formula & space group & system & functional & remark & result \\
\hline
BaSnxGe1−xO3 (x = 0.5)/NaSbO3 heterojunction (substrate: K0.5Na0.5NbO3(001)) & - & - & an ML model of a dielectric-dependent hybrid with spin–orbit coupling & this method failed a lab check & hole barrier from the first layer into the second 0.59 eV \\
Ba2GaPN4 & Pmn21 & Ga-on-N antisite (Ga(N)) & ML-hybrid DFT (HSE06) & further charges may be stable & transition level above valence band (0/-1) 1.79 eV \\
ZrFeRh6 intermetallic & P4/mmm & - & ML-DFT (r2SCAN) & - & estimated band gap 0.00 eV \\
Pd(111) on GaN(10−10) (wurtzite structure) & - & - & ML-r²SCAN+rVV10 & this method failed a lab check & work of separation 2.38 J/m² \\
GdPdCd intermetallic & P-62m & neutral Pd vacancy defect (v(Pd)), Pd-rich & ML-DFT (r2SCAN) & - & formation energy 1.87 eV \\
LiTi5S6 (lithium titanium sulfide) & C2/m & - & ML-DFT (r2SCAN) & - & phonon-limited resistivity at 300 K 132 μΩ cm \\
Bi2CaF12 (bismuth calcium fluoride) & P-1 & evaluated at temperature T = 300 K & ML-r²SCAN+rVV10 & - & isotopically pure lattice thermal conductivity 0.80 W/(m K) \\
Mg3Ti2SnMo3O18 & P-4m2 & - & ML-DFT (r2SCAN) & - & static dielectric constant 20.9 \\